According to ML-r²SCAN, Ag7Ge6F31 (space group #148) has a bulk over shear modulus of 3.2.
At the ML-r²SCAN level, Mg4Pt2Zn (space group #166) shows a sunlight absorbed by an opaque piece of 27 %.